Neural-network predictions for possibly hypothetical materials:

Compound & Space group & System & Theory & Remark & Result \\
\hline
crystalline AlW on amorphous HfO2 with 2 O/nm² between them & - & - & ML-r2SCAN & a learned potential made the glass & unrelaxed work of adhesion 3.1 J m⁻² \\
LaYO3(001) on WS2(0001) & - & - & ML-r2SCAN+rVV10 & this method failed a lab check & ideal work of separation 0.4 J m⁻² \\
Sc5NS4(1 2 3) surface & Immm, orthorhombic & - & ML-r2SCAN & - & E_vac − E_F 2.6 eV \\
indium (In) & I4/mmm, tetragonal & yttrium dissolved at low concentration & ML-r2SCAN & - & solution energy relative to the elemental solute -1.5 eV \\
Hf2In8C & R-3m & (10-11) surface & ML-r2SCAN & - & E_vac − E_F 4.1 eV \\
NiZnO2(10-14) surface & R-3m, rhombohedral & - & ML-r2SCAN & - & surface energy 1.0 J m⁻² \\
Mg8Pd2Zn & C2/m, monoclinic & - & ML-r2SCAN & - & plasma frequency ω_p 6.0 eV \\
Ca2ScGa3Al4 & P-4m2, tetragonal & - & ML-r2SCAN & - & formation energy per atom -0.4 eV/atom \\
Cs2Ru(ZnO4)2·6H2O(1 0 -2) surface & P2_1/c, monoclinic & from the bulk band edges & ML-r2SCAN+U & - & ionization energy 5.1 eV \\
AlHfF7 & P21/c & - & ML-HSE06 & - & estimated band gap 9.3 eV \\
La6MgScIn14 & Pm-3n, cubic & - & ML-PBEsol + spin-orbit coupling & - & ρ(300 K) 54 μΩ-cm \\
nitrosonium hexafluorophosphate ((NO)(PF6)) & Cc, monoclinic & neutral fluorine vacancy defect, F-rich & ML-r2SCAN+rVV10 & - & formation energy E_f 2.8 eV \\